Estimates, from a fitted model

# ML-estimated band-gap energy [eV]; ML-estimated volume per atom V₀ [Å^3]
Ba1.9Nb0.1LaGaS5, 2.73, 26
Cu0.15Tl1.85GeSe3, 1.27, 29
AlPd0.15S0.85, 1.67, 18.5
In2ZnHg4O8, 2.21, 14.6
Ho3Ba2CuCl5O5, 2.70, 18.7
Nb3Na4ClO12, 4.01, 14.0
PbVS3, 0.71, 21
Ti3Na2Y2Si2O14, 3.70, 11.7
Si0.08Sn0.92O2, 3.95, 11.6
KTi2Bi0.95Nb0.05O6 (P4mm), 3.37, 12.6
N0.25S0.75, 2.35, 22
LiGaSn3Se8, 1.68, 27
IrIn2Al2Ba5BrO13, 1.81, 15.7
BaSiAg2S4, 2.40, 23
Os3Sr2O9, 0.06, 13.4
Cu2P0.99V0.01HO5, 3.27, 10.9
manganese monobromide, 3.15, 24
GeTe10Sn6, 0.22, 31
Na1.7Cu0.3Hg3Se4, 1.25, 26
AgAl3Cs2Se6 (C2/c), 2.76, 31
Mg0.6Ni0.4O, 3.91, 9.2
Na1.8K0.2Ca2C3O9, 6.61, 12.3
In0.46Ga0.7Sb0.3As0.54, 0.54, 26
Bi0.96Ba0.04Pd2O4, 0.54, 12.8
Sr2Ni0.1Zn0.9TeO6, 4.09, 12.5
IrNd6O12, 1.36, 14.6
Lu2NiMn0.99Co0.01O6 (P21/c), 1.56, 10.6
As3PrZn3 (P63/mmc), 0.31, 22
Mn3Na2KP4ClO14, 5.28, 13.0
potassium hexabromopalladate(IV), 1.60, 30
ordered LiSn0.5Si0.5Te2, 0.95, 28
ordered YI0.75Cl0.25O, 4.78, 23